Machine-learning estimates, not calculations

compound & symmetry & case & method & remark & result \\
\hline
HfZrO4 & Pc & magnesium on the hafnium site beside calcium on the hafnium site, an ordered alloy & surrogate HSE06 & - & binding energy (positive if they attract) (between neutral defects) 1.37 eV \\
4H-SiC & - & nearest-neighbour configuration of an extra Li atom between lattice sites and a single F atom replacing C & ML-predicted HSE06 & - & binding energy when E_F lies at mid-gap 0.57 eV \\
diamond cubic Si & Fd-3m & sulfur at a silicon site paired with a titanium atom occupying a silicon site & surrogate HSE06 & - & binding energy for all-neutral constituents 0.96 eV \\
indium monophosphide & - & interstitial vanadium diffusion, 2+ charge state & estimated DFT (r2SCAN) & - & migration barrier 1.38 eV \\
baddeleyite-type HfO2 & - & V_Hf-K_i pair & ML-estimated HSE06 & shallow levels aren't counted & ε(+1/0) above the valence band maximum 1.55 eV \\
ZB GaAs & - & Sc on Ga's site next to a vacancy of Ga & estimated HSE06 & - & binding energy, neutral complex from neutral partners 0.14 eV \\
orthorhombic Si2N2O & - & V_O-Cu_i complex & surrogate HSE06 & - & fixed-charge binding energy for v_O(0) + Cu_i(+1) → v_O–Cu_i(+1) 1.14 eV \\
Al2O3 & - & F atom at an interstitial site with charge +1, θ-phase & ML-r2SCAN & - & rate-limiting migration barrier 1.29 eV \\
hafnon, HfSiO4 & - & Mo on Hf's site next to P on Hf's site & ML-HSE06 & shallow levels aren't counted & +2/+1 thermodynamic level (from VBM) 2.99 eV \\
bixbyite Y2O3 & - & N_int with charge -1 & estimated r2SCAN & - & energy barrier for diffusion (excluding formation) 1.45 eV \\
zinc-blende GaP & F-43m & vacancy left by a missing P atom in the first coordination shell of Cu at a site normally held by Ga & ML-HSE06 & shallow levels aren't counted & transition level above valence band (-2/-3) 2 eV \\
wurtzite ZnO & - & complex of In replacing a Zn atom and Mn replacing a Zn atom & ML-predicted HSE06 & - & energy lowering upon pairing, In_Zn(+1) + Mn_Zn(0) → In_Zn–Mn_Zn(+1) 0.1 eV \\
cubic In2O3 & - & extra, interstitial Ni atom beside a Ni_i interstitial & estimated HSE06 & - & binding energy (positive if they attract) (Ni_i(+1) + Ni_i(+1) → Ni_i–Ni_i(+2)) -0.02 eV \\
β-Si3N4 & - & B_Si-Sn_Si complex & surrogate HSE06 & - & energy released by the reaction B_Si(-1) + Sn_Si(-2) → B_Si–Sn_Si(-3) -0.59 eV \\
α-quartz SiO2 & - & Ag_Si substitutional defect as a nearest neighbour of the Al_Si substitutional defect & surrogate HSE06 & - & binding energy when E_F lies at the valence band's top 0.87 eV \\
Sc2O3 & Ia-3 & substitutional Se on the O sublattice diffusing with a O vacancy, q = +2, bixbyite & ML-predicted r2SCAN & - & rate-limiting migration barrier 2.14 eV \\
α-quartz GeO2 & P3121 & Al_Ge-Ti_Ge pair & ML-HSE06 & - & association energy for Al_Ge(-1) + Ti_Ge(0) → Al_Ge–Ti_Ge(-1) -0.03 eV \\
InGaAs2 & P-4m2 & Li migration by the interstitial mechanism, ordered zinc-blende, charge +1 & estimated r2SCAN & - & diffusion barrier 0.53 eV \\
wurtzite GaN & - & vacancy on the N sublattice paired with the Mo-on-Ga substitution at nearest-neighbour distance & surrogate HSE06 & shallow levels aren't counted & 0/-1 level relative to the VBM 2.95 eV \\
crystalline InGaZnO4, with Ga and Zn ordered in rows & - & Na_In-S_O complex & ML-HSE06 & shallow levels aren't counted & +4/+2 thermodynamic level (from VBM) 0.84 eV \\
zinc-blende ZnS & - & Sn_int in charge state +1 & surrogate r2SCAN & - & migration barrier 0.81 eV \\
BN & F-43m & C on B's site next to interstitial vanadium (V, which isn't a vacancy) & ML-estimated HSE & - & binding energy of the complex for C_B^{0} + vanadium_i^{0} -> (C_B-vanadium_i)^{0} (positive if bound) 3.34 eV \\
LaAlO3 & R-3c & N atom at an interstitial site in charge state -1, rhombohedral & ML-HSE06 & - & migration enthalpy 1.52 eV \\
monoclinic ZrO2 & - & Ta-on-Zr substitution immediately neighbouring Al on the Zr sublattice & ML-HSE06 & shallow levels aren't counted & position of the +2/+1 level above the VBM 0.4 eV \\
rutile SnO2 & - & Cd_Sn-Ga_O complex & estimated HSE06 & - & binding energy in the neutral charge state 4.63 eV \\
zinc-blende SiGe & F-43m & C on Si's site next to vanadium (V, which isn't a vacancy) on Si's site, an ordered alloy & ML-HSE & - & binding energy (positive if they attract) (C_Si(0) + vanadium_Si(0) → C_Si–vanadium_Si(0)) 0.11 eV \\
zinc-blende CdTe & - & one Br atom in place of a host Te atom immediately neighbouring C occupying one Te site & ML-HSE06 & - & binding energy with pair and constituents neutral 1.23 eV \\
wurtzite AlN & - & complex of arsenic replacing a nitrogen atom and potassium at an aluminum site & ML-estimated HSE06 & shallow levels aren't counted & energy of the +4/+3 transition above the valence band top 0.68 eV \\
Ga2O3 & C2/m & Te_i [+6], β-phase & ML-HSE06 & - & hopping barrier for long-range diffusion 2.39 eV \\